crystal, space group, theory, unscreened plasma energy of free electrons [eV]
Nb10Si6Co, P-31m, ML-r2SCAN, 2.58
intermetallic Ti3Zn2CoSn3, No. 189, ML-r2SCAN, 1.90
intermetallic Mg6ZnCa2, No. 136, ML-r2SCAN, 4.70
intermetallic Mo4RhPt4, No. 139, ML-r2SCAN, 4.58
rhodium gallium arsenide (Rh4Ga3As), No. 6, ML-r2SCAN, 4.06
intermetallic BaNi3Mg9, No. 12, ML-r2SCAN, 3.62
yttrium nickel platinum silicide (YNiPtSi2), No. 129, ML-r2SCAN, 4.86
intermetallic ZrFe2Sc5, No. 139, ML-r2SCAN, 2.54
calcium yttrium zinc germanide (CaY2Zn9Ge2), No. 71, ML-r2SCAN, 4.21
intermetallic PtRh2Al2, No. 139, ML-r2SCAN, 5.68
calcium gold arsenide (Ca2Au7As), No. 115, ML-r2SCAN, 4.10
bismuth cadmium telluride (BiCdTe2), No. 38, ML-r2SCAN+rVV10, 4.28
intermetallic SrGaSn, No. 187, ML-r2SCAN, 4.02
SrMnRuP2, I-4m2, ML-r2SCAN, 2.96
lanthanum iridium germanide (LaIr4Ge), No. 65, ML-r2SCAN, 3.78
Y3AlFeCu6Ge8, No. 6, ML-r2SCAN, 3.05
intermetallic Tb3Ag3Al8, No. 71, ML-r2SCAN, 2.69
Ca2La3ScZn3Ni3, No. 156, ML-r2SCAN, 2.67
Zr6TlAl6C9Sb2, No. 164, ML-r2SCAN, 3.32
intermetallic Y14WNb, No. 123, ML-r2SCAN, 2.00
intermetallic Ti2Cu5Pd, No. 55, ML-r2SCAN, 3.18
intermetallic Cd4Ag3Sn18Au2, No. 174, ML-r2SCAN, 4.23
intermetallic CaCoNiAl, No. 216, ML-r2SCAN, 3.66
intermetallic YZnGa2Co, No. 119, ML-r2SCAN, 3.54
LiInGaGeSb, R3m, ML-r2SCAN+rVV10, 1.64
intermetallic Fe6NiIr, No. 123, ML-r2SCAN, 5.04
ordered CoGa0.75Al0.25, No. 123, ML-r2SCAN, 4.32
ytterbium magnesium selenide (Yb2MgSe4), No. 227, ML-r2SCAN+rVV10, 1.00
Y8TeSe4S3, No. 166, ML-r2SCAN, 2.96
MgZn6GaCo3Mo5, No. 71, ML-r2SCAN, 2.81
intermetallic Mg2ZrPd, No. 99, ML-r2SCAN, 4.64
GeCu2In3, No. 63, ML-r2SCAN, 5.85